According to ML-r2SCAN with HSE06's shift, amorphous silicon magnesium oxynitride (Mg/(Si+Mg) = 0.12, N/(N+O) = 0.25) (remark: a learned potential made the glass; this method failed a lab check) has an estimated Tauc gap of 5.66 eV.
According to ML-r2SCAN with HSE06's shift, amorphous Sn0.58Ta0.22Sc0.2O2.01 (remark: a learned potential made the glass; this method failed a lab check) has an estimated Tauc gap of 3.69 eV.
According to ML-r2SCAN with HSE06's shift, amorphous Ga0.05B0.08S0.87 (remark: a learned potential made the glass; this method failed a lab check) has an estimated Tauc gap of 2.34 eV.
At the ML-r2SCAN with HSE06's shift level, amorphous W89B11 oxide (remark: a learned potential made the glass; this method failed a lab check) shows an estimated Tauc gap of 3.95 eV.
According to ML-r2SCAN with HSE06's shift, amorphous Sb0.32Te0.17Se0.51 (remark: a learned potential made the glass; this method failed a lab check) has an estimated Tauc gap of 1.10 eV.
At the ML-r2SCAN with HSE06's shift level, amorphous Al87Cu13 oxide (remark: a learned potential made the glass; this method failed a lab check) shows an estimated Tauc gap of 4.33 eV.
According to ML-r2SCAN with HSE06's shift, amorphous W0.2As0.39Sb0.2Se0.21 (remark: a learned potential made the glass; this method failed a lab check) has an estimated Tauc gap of 1.12 eV.
At the ML-r2SCAN with HSE06's shift level, amorphous Ga26Sc15Te59 (remark: a learned potential made the glass; this method failed a lab check) shows an estimated Tauc gap of 1.15 eV.
At the ML-r2SCAN with HSE06's shift level, amorphous Hf0.48Al0.27Mg0.25O1.61 (remark: a learned potential made the glass; this method failed a lab check) shows an estimated Tauc gap of 5.68 eV.
According to ML-r2SCAN with HSE06's shift, amorphous Hf0.71Si0.24Al0.05O1.98 (remark: a learned potential made the glass; this method failed a lab check) has an estimated Tauc gap of 5.71 eV.
At the ML-r2SCAN with HSE06's shift level, amorphous silicon boron lanthanum oxynitride (B/(Si+B+La) = 0.43, La/(Si+B+La) = 0.08, N/(N+O) = 0.24) (remark: a learned potential made the glass; this method failed a lab check) shows an estimated Tauc gap of 5.47 eV.
According to ML-r2SCAN with HSE06's shift, amorphous silicon strontium oxynitride (Sr/(Si+Sr) = 0.38, N/(N+O) = 0.77) (remark: a learned potential made the glass; this method failed a lab check) has an estimated Tauc gap of 3.98 eV.
At the ML-r2SCAN with HSE06's shift level, amorphous Ti0.61Zr0.27Nb0.12O2.06 (remark: a learned potential made the glass; this method failed a lab check) shows an estimated Tauc gap of 4.11 eV.
According to ML-r2SCAN with HSE06's shift, amorphous Ni47Cr35Sr18 oxide (remark: a learned potential made the glass; this method failed a lab check) has an estimated Tauc gap of 3.69 eV.
According to ML-r2SCAN with HSE06's shift, amorphous Sr36Al30Hf28Nb6 oxide (remark: a learned potential made the glass; this method failed a lab check) has an estimated Tauc gap of 5.00 eV.
According to ML-r2SCAN with HSE06's shift, amorphous La0.89P0.06Hf0.05O1.58 (remark: a learned potential made the glass; this method failed a lab check) has an estimated Tauc gap of 4.96 eV.